Machine-learned estimates follow: all values approximate what the named method would give, and none is a calculation or measurement. Some random noise has been added.

Checked the ML-estimated r2SCAN segregation energy (final minus initial energy as the dopant leaves the semiconductor interior for the best interface site) for interstitial Li where Al (fcc) meets Si(001) (remark: an idealized interface) and got -0.6 eV.
Property: defect binding energy (pair and separate parts all uncharged, positive means bound); system: one F atom in place of a host Si atom with interstitial Mn as its nearest neighbour in SiGe, ordered as zinc blende (the real alloy is random); ML-estimated HSE06 value: about 2.2 eV.
Based on ML-estimated r2SCAN, the segregation energy per atom (most stable interface position minus a position inside the semiconductor) for a substitutional In atom at the Si(111) face beneath a layer of Sb (remark: an idealized interface) is estimated at about -0.99 eV.
For substitutional N where Cd meets Si(111) (remark: an idealized interface), ML-estimated r2SCAN gives the interfacial dopant segregation energy as about -1.85 eV.
For Si (Fd-3m) containing substitutional Be on the Si site and a substitutional Mg atom as nearest neighbours, the ML-estimated HSE06 binding energy (drop in energy from two distant neutral defects to one neutral pair) is 1.7 eV.
Density functional theory with ML-estimated HSE06 puts the binding energy (drop in energy from two distant neutral defects to one neutral pair) for monolayer WSe2 containing a single Be atom replacing W and one N atom in place of a host Se atom as nearest neighbours at 1.24 eV.
ML-estimated r2SCAN work of separation (relaxed, with the impurity staying on whichever surface gives the lower energy) for the Ag(001)/Sc2O3(110) (bixbyite structure) junction incorporating 5.1e14 atoms/cm² of Cl (remark: not checked against measurements): 0.4 J/m².
